{"formula": "Mo4PuNa4Se16", "sg": "I41/a, No. 88", "xc": "ML-r²SCAN", "stiffness coefficient c66 [GPa]": 11.0}
{"formula": "Na2KSe6", "sg": "Immm, No. 71", "xc": "ML-r2SCAN+rVV10", "stiffness coefficient c66 [GPa]": 10.6}
{"formula": "W9Ca2SrSe9O39", "sg": "P21/m, No. 11", "xc": "ML-r2SCAN+U", "stiffness coefficient c66 [GPa]": 32.6}
{"formula": "C3H6SnAu2NS2", "sg": "C2/c, No. 15", "xc": "ML-r2SCAN+rVV10", "stiffness coefficient c66 [GPa]": 9.4}
{"formula": "RaCu2P3Au2", "sg": "P4/mmm, No. 123", "xc": "ML-r²SCAN", "stiffness coefficient c66 [GPa]": 27.6}
{"formula": "AuPt3La2As4", "sg": "P-4m2, No. 115", "xc": "ML-r²SCAN", "stiffness coefficient c66 [GPa]": 29.7}
{"formula": "Pt2ZrSi2", "sg": "P4/nmm, No. 129", "xc": "ML-r²SCAN", "stiffness coefficient c66 [GPa]": 67.8}
{"formula": "AlPd2Zn", "sg": "P4/mmm, No. 123", "xc": "ML-r²SCAN", "stiffness coefficient c66 [GPa]": 66.6}
{"formula": "Tc4Ba7C19", "sg": "Pnma, No. 62", "xc": "ML-r²SCAN", "stiffness coefficient c66 [GPa]": 30.0}
{"formula": "Rh3In2Ti3Sc2", "sg": "Cm, No. 8", "xc": "ML-r²SCAN", "stiffness coefficient c66 [GPa]": 58.8}
{"formula": "Ca2MgAs2", "sg": "C2/m", "xc": "ML-r²SCAN", "stiffness coefficient c66 [GPa]": 29.3}
{"formula": "Al6Ni6In", "sg": "Amm2, No. 38", "xc": "ML-r²SCAN", "stiffness coefficient c66 [GPa]": 79.4}